Estimates for ideal, clean interfaces

KAgO(110) with a MgH2(101) overlayer was studied in ML-estimated r2SCAN+rVV10, where its work of separation equals 0.8 J/m². Sr3Ti2O7(001) with a Co2FeAl(110) overlayer was studied in ML-estimated r2SCAN+rVV10 (remark: this method failed a lab check: work of separation), where its work of separation equals 0.76 J/m². CaZnF4(001) with a Mg(10-10) overlayer was studied in ML-estimated r2SCAN+rVV10 (remark: this method failed a lab check: work of separation), where its work of separation equals 0.78 J/m². trigonal La2O3(0001) with a Ti3InN(111) overlayer was studied in ML-estimated r2SCAN+rVV10 (remark: this method failed a lab check: work of separation), where its work of separation equals 1.84 J/m². Within ML-estimated r2SCAN+rVV10, SiO2(110) (I-42d) with a V3Sb(110) overlayer (remark: this method failed a lab check: work of separation) is found to have a work of separation of 2.78 J/m². Within ML-estimated r2SCAN+rVV10, a film of Co(0001) on TaB(111) (CrB structure) (remark: this method has passed no lab check, and failed one on pairs that react) is found to have a work of separation of 4.55 J/m². Within ML-estimated r2SCAN+rVV10, BaMg2Bi2(10-11) with a K2SO4(001) overlayer is found to have a work of separation of 0.45 J/m². Within ML-estimated r2SCAN+rVV10, SiSe2(010) with a MoSi2(101) overlayer (remark: this method failed a lab check: work of separation) is found to have a work of separation of 0.37 J/m².